P$_{4}$S$_{10}$ [P6$_{3}$mc], (0001) surface plane, from the bulk band edges by ML-HSE06 → ionization potential 6.7 eV